Compound	Symmetry	System	Theory	Result
Cu₂SiSe₃(010) [Cc]/osmium diantimonide (010) [Pnnm]	-	-	ML-r2SCAN+rVV10 with HSE06 band edges	ΔE_v (film relative to the substrate) 0.2 eV
monoclinic Ag1 Cl2 Nb1 O2	P2₁/c	(110) slab, from the bulk band edges	ML-DFT-r2SCAN	valence band maximum below the vacuum level 7.4 eV